Within ML-DFT-r2SCAN, VCrTeAl (space group F-43m) is found to have a free-carrier plasma frequency of 2.09 eV.
Within ML-DFT-HSE06, Gd2Be2GeO7 (space group P-42_1m) is found to have a high-frequency dielectric constant of 3.48.
Within ML-r2SCAN+rVV10, the (2 -1 3) facet of SnGeSiS6 (space group P-1) is found to have a surface energy γ of 0.30 J/m².
Within an ML model of a dielectric-dependent hybrid+SOC, the β-(AlxGa1−x)2O3 (x = 0.25)/β-AlxIn1−xGaO3 (x = 0.75) heterojunction, (010) orientation, at the in-plane lattice constant of β-AlGaO3 (remark: this method failed a lab check) is found to have a conduction-band offset (β-Al0.75In0.25GaO3 minus β-Al0.5Ga1.5O3) of -0.02 eV.
amorphous B0.6Zn0.4O0.79N0.34 on GaN was studied in ML-r2SCAN with hybrid band edges (remark: a learned potential made the glass; this method failed a lab check), where its conduction-edge offset (B0.6Zn0.4O0.79N0.34 relative to GaN) equals 2.33 eV.
Within ML-DFT-r2SCAN, Si0.52B0.2Mg0.18Al0.1O0.852N0.545 glass (remark: a learned potential made the glass) is found to have a static dielectric constant of 6.87.
Within ML-DFT-HSE06, K2Se (space group Fm-3m) is found to have a high-frequency dielectric constant of 3.05.
The (1 0 0) facet of CsKNa2Te2 (space group P4mm) was studied in ML-r2SCAN+rVV10, where its surface energy γ equals 0.37 J/m².